ML estimates for materials that may not exist (not simulated directly):

hexagonal Be1 Li6 O4 in P6_3mc, migration of the Li vacancy, ion charge: 2, path: the easiest; ML-HSE06 on a learned potential's paths; migration energy 0.38 eV
orthorhombic Rh6 Zn5 Zr1(511) surface in Cmmm; ML-DFT-r2SCAN; vacuum work function 4.50 eV
Ir in Fm-3m, dilute Al solute; ML-DFT-r2SCAN; E_sol relative to the pure solute element -1.69 eV
amorphous Si0.8Al0.2O1.9 on Ga2AsP; ML-r²SCAN with hybrid band edges (remark: a learned potential made the glass; this method failed a lab check); conduction band discontinuity (insulator relative to the semiconductor) 3.42 eV
orthorhombic Mg1 Ru2 Zr1 in Pmma, neutral Vac_Mg defect, μ_Mg at the Mg-rich limit; ML-DFT-r2SCAN; defect formation enthalpy ΔH_f 2.07 eV
orthorhombic Cr2 Pr2 S3 Se3(114) surface in Pnma, from the bulk band edges; ML-DFT-r2SCAN (remark: 4f levels left out); ionization energy 5.26 eV
tetragonal Ag8 Cd16 Ga7 Sb1 Te32(100) surface in I-42m; ML-DFT-r2SCAN; E_surf 0.31 J m-2
triclinic Cs2 Gd2 O10 Ti3(001) surface in P-1; ML-r²SCAN+U+rVV10; ionization energy 3.04 eV
amorphous Ga26Ge19Se55 (at.%); ML-r²SCAN+rVV10 (remark: a learned potential made the glass); elastic modulus 34.8 GPa
orthorhombic O20 S4 Th3 Zr1 in Pnma; ML-DFT-r2SCAN (remark: without LO-TO splitting); highest phonon wavenumber at q = 0 (without LO–TO splitting) 1222 1/cm
molybdenum disilicide (001)/scandium aluminate (100) contact; ML-r²SCAN+rVV10 with HSE06 band edges (remark: this method failed a lab check); n-SBH 2.09 eV
monoclinic Nb1 Os8 Ta1 in Pm; ML-DFT-r2SCAN (remark: without LO-TO splitting); highest phonon wavenumber at q = 0 (without LO–TO splitting) 222 1/cm
amorphous Sr14B86 (at.%); ML-DFT-r2SCAN (remark: a learned potential made the glass); E_form -0.26 eV per atom
barium indate (100) grown on PbTi3O7(001); ML-r²SCAN+rVV10 with HSE06 band edges; valence band offset ΔE_v (positive if lower in the substrate) 0.93 eV
crystalline TiOsN2 on amorphous HfO2; ML-DFT-r2SCAN (remark: a learned potential made the glass; this method failed a lab check); Φ_m,eff 4.11 eV
orthorhombic As5 Cs6 In3(131) surface in Cmce, from the bulk band edges; ML-r²SCAN+rVV10; ionization energy 2.60 eV
Si0.375Ge0.5625Sn0.0625/Si0.8125Ge0.1875 on Si(001); ML-HSE06 + SOC (remark: this method failed a lab check); conduction band offset ΔE_c (positive if lower in the first layer) -0.13 eV
orthorhombic Ho2 Pb1 Se1 in Cmcm; ML-DFT-HSE06 (remark: 4f levels left out); estimated band-gap energy 0.00 eV
orthorhombic O8 Sn3 Ti1 in Immm, Ir_Ti defect; ML-DD-RSH-CAM (remark: further charges may be stable); (0/-1) CTL above the VBM 3.47 eV
Y3SNSe2 in P1; ML-DFT-r2SCAN; B_0 71 GPa
monoclinic I6 Li3 Lu1 in C2, at a temperature of 300 K; ML-r²SCAN+rVV10; lattice thermal conductivity κ_pure of isotopically pure material 0.49 W/mK
rhombohedral Al1 K3 Mg6 O24 P6 in R-3c; ML-DFT-r2SCAN; optical permittivity ε_opt 2.54
monoclinic As4 Ca3 Ni2 in C2/m; ML-DFT-r2SCAN; B_0 71 GPa
amorphous Ta2O5–TiO2 (80.2 mol% Ta2O5, 19.8 mol% TiO2); ML-r²SCAN with HSE06's shift (remark: a learned potential made the glass; this method failed a lab check); estimated E_g (Tauc) 4.52 eV
amorphous (SiO2)0.714(B2O3)0.149(MgO)0.095(Al2O3)0.042; ML-DFT-r2SCAN (remark: a learned potential made the glass); static k value 4.25
Li3NbS4 in P-43m; ML-r²SCAN+rVV10; rigidity modulus 6.8 GPa
lutetium tantalate (010) grown on LiRhO2(10-14); ML-r²SCAN+rVV10 with HSE06 band edges; valence band offset ΔE_v (positive if lower in the substrate) -2.53 eV
Zr10Sc5Ta8N4 in I-4m2; ML-DFT-r2SCAN; resistivity ρ at 300 K 140 μΩ cm
Ca2MnTiO6 in I4/m; ML-r²SCAN+U (remark: without LO-TO splitting); highest phonon wavenumber at q = 0 (without LO–TO splitting) 821 1/cm
monoclinic Ge1 P1 Zn1(10-1) surface in C2, from the bulk band edges; ML-DFT-HSE06; ionization energy 5.04 eV
β-Al0.75In0.25GaO3–β-(Al0.75Ga0.25)2O3 heterointerface grown on β-Al1.25In0.5Ga0.25O3(010); an ML model of a dielectric-dependent hybrid + SOC (remark: this method failed a lab check); valence band offset ΔE_v (positive if lower in the second layer) 0.16 eV
amorphous Si52La48 oxynitride with 19% N; ML-DFT-r2SCAN (remark: a learned potential made the glass); estimated electronic band gap taking tail states into account 3.51 eV